At the ML-r2SCAN level, a (111)-oriented tetragonal Th2MgN4 surface in P4/mbm, no. 127 shows a surface energy γ of 1.04 J m⁻².
At the ML-r²SCAN+rVV10 level, a (12-31)-oriented trigonal K6LiSc14As7Se14 surface in P-3, no. 147 shows a surface energy γ of 0.69 J m⁻².